Estimated by a model fitted to DFT

With estimated r2SCAN+rVV10, we obtain for P6322 Ni3N(10-11) on P42/mnm MgF2(100) (remark: this method failed a lab check: work of separation) a work of separation of 0.78 J/m^2.
Calculations on GaN(101̄0) [P6₃mc] with an YIr₂(100) [Fd3̄m] overlayer with estimated r2SCAN+rVV10 (remark: this method failed a lab check: work of separation) yield a work of separation of 2.86 J/m^2.
With estimated r2SCAN+rVV10, we obtain for CuPd(110) deposited on B-terminated Ta₂B(001) (CuAl2 type) (remark: this method has passed no lab check, and failed one on pairs that react) a work of separation of 4 J/m^2.
With estimated r2SCAN+rVV10, we obtain for W₂B(001) [I4/mcm] with a SrAg₅(101̄0) [P6/mmm] overlayer a work of separation of 2.83 J/m^2.
Calculations on TiAl(101) deposited on CaSnO₃(001) (orthorhombic perovskite type) with estimated r2SCAN+rVV10 (remark: this method failed a lab check: a work of adhesion's change between two substrates) yield a work of separation of 3.47 J/m^2.
With estimated r2SCAN+rVV10, we obtain for P21/m ZrS3(001) on Fm-3m Rb2SnCl6(110) a work of separation of 0.18 J/m^2.
With estimated r2SCAN+rVV10, we obtain for SrAg₅(0001) [P6/mmm] with a FeNi(101) [P4/mmm] overlayer a work of separation of 2.55 J/m^2.
With estimated r2SCAN+rVV10, we obtain for NdBO₃(101) [Pnma] with an AlF₃(011̄2) [R3̄c] overlayer a work of separation of 1.1 J/m^2.